# Neural-network predictions for materials that may not exist (not calculations)

Calculations on Sb on Se's site in Ag3PSe4 (space group Pmn21) with ML-r2SCAN with HSE06 band edges (remark: further charges may be stable) yield an acceptor ionization energy (0/1−) of 0.71 eV.

With ML-HSE06, we obtain for Ba6La4Ta5Mo5N25 (space group P-1) an electronic contribution to the dielectric constant of 7.08.

Calculations on an iron-for-oxygen substitution (Fe_O) in Ca3In2Si3O12 (space group Ia-3d) with ML-DD-RSH-CAM (remark: further charges may be stable) yield an acceptor ionization energy (0/1−) of 6.25 eV.

With ML-r2SCAN with HSE06 band edges, we obtain for a beryllium-for-zinc substitution (Be_Zn) in Ba2ZnO3 (space group C2/c) (remark: further charges may be stable) an acceptor ionization energy (0/1−) of 4.12 eV.

With ML-r2SCAN+rVV10, we obtain for the KNaSrCl4 (121) surface (space group Imma) an ionisation energy of 6.72 eV.

Calculations on Sr2NH (space group R-3m) with ML-r2SCANh (remark: without LO-TO splitting) yield a highest-frequency Γ mode without LO–TO splitting of 716 cm-1.

With ML-r2SCAN, we obtain for Mn2CrFe5Ge3B6 (space group P1) (remark: without LO-TO splitting) a highest-frequency Γ mode without LO–TO splitting of 747 cm-1.

With ML-r2SCAN+rVV10, we obtain for GeLuOx glass (Ge:Lu = 57:43) (remark: a learned potential made the glass) an elastic modulus (E) of 88 GPa.

Calculations on an InAlAs (In fraction 0.375)/AlGaSb (Al fraction 0.0625) heterostructure on a (001) InAs0.125P0.875 substrate with ML-HSE06+SOC (remark: this method failed a lab check) yield an Ec(second layer) - Ec(first layer) of 0.23 eV.

With ML-r2SCAN, we obtain for the (011) surface of BiInS (space group P21/m) an ionisation energy of 5.00 eV.

Calculations on GdBrCl (space group P312) with ML-r2SCAN+rVV10 (remark: without LO-TO splitting) yield a highest-frequency Γ mode without LO–TO splitting of 232 cm-1.

Calculations on a dilute Si solute in Hf (space group P63/mmc) with ML-r2SCAN yield an enthalpy of solution from the pure element of -0.59 eV.

Calculations on the (100) surface of Y3Au (space group Pnma) with ML-PBEsol yield a WF of 3.07 eV.

Calculations on Al4B6Mo5O30 (space group P4_2/mnm) with ML-r2SCAN (remark: without LO-TO splitting) yield a highest-frequency Γ mode without LO–TO splitting of 1278 cm-1.

Calculations on an α-Nd2S3(101)/cubic CuBr(110) stack with ML-r2SCAN+rVV10 with HSE06 band edges (remark: 4f levels left out) yield an Ev(film) - Ev(substrate) of -0.31 eV.

Calculations on a lithium-for-calcium substitution (Li_Ca) in Ca2MnO3 (space group P-3m1) with ML-DD-RSH-CAM (remark: further charges may be stable) yield a (1+/0) thermodynamic transition level above the valence band edge of 0.98 eV.

With ML-HSE06, we obtain for MgAlF5 (space group Immm) an electronic contribution to the dielectric constant of 1.88.

Calculations on Sr3InN (space group Pm-3m) with ML-r2SCAN+rVV10 yield a shear elastic modulus of 27.5 GPa.

Calculations on TlNb3O8 (space group Cmcm) with ML-r2SCAN yield a bulk modulus B of 54 GPa.

Calculations on InCe3Br9 (space group P-3) with ML-r2SCAN+U+rVV10 yield an electron band mass of 36 m_0.

With ML-r2SCAN+rVV10, we obtain for the AlPSe4 (211) surface (space group P-42c) an ionisation energy of 5.86 eV.

With ML-r2SCAN with HSE06 band edges, we obtain for a vacancy on the hydrogen sublattice (V_H) in Cs2H2As2O7 (space group C2/c) (at the defect's most favorable μ limit) (remark: further charges may be stable) an E_form (EF at midgap) of 1.02 eV.

With ML-r2SCAN, we obtain for La3Gd3Cu2O2 (space group C2/c) a predicted band-gap energy of 0.00 eV.

With ML-r2SCAN with hybrid band edges, we obtain for the interface between a-Ge0.5Nb0.5O1.37N0.59 and GaSb (remark: a learned potential made the glass; this method failed a lab check) an electron barrier height of 0.76 eV.

With ML-r2SCAN, we obtain for Ca2InIrO6 (space group P2_1/c) an effective mass of holes of 5.1 m_0.

With ML-HSE06+SOC, we obtain for an InAlAs (In fraction 0.25)/InGaSb (In fraction 0.0625) heterostructure on a (001) AlP0.625Sb0.375 substrate (remark: this method failed a lab check) an Ev(first layer) - Ev(second layer) of -1.45 eV.

Calculations on PbI2 monolayer/Zn(10-10) with ML-r2SCAN+rVV10 yield an unrelaxed work of separation W_sep of 0.25 J/m^2.

Calculations on the TaPdGe (0001) surface (space group P6_3mc) with ML-r2SCAN yield a surface energy σ of 1.71 J/m^2.

Calculations on the Rb5Te12Si14Li8 (110) surface (space group F-43m) with ML-r2SCAN+rVV10 yield a surface energy σ of 0.43 J/m^2.

Calculations on largely disordered Ni3Mn deposited on a-HfO2 with ML-r2SCAN (remark: a learned potential made the glass; this method failed a lab check) yield an effective metal work function of 4.41 eV.

With ML-r2SCAN, we obtain for Mo5MnC6 (space group P-62m) a bulk modulus B of 339 GPa.

With ML-r2SCAN+rVV10, we obtain for Np2Cl7O (space group P3_212) an effective mass of holes of 14.2 m_0.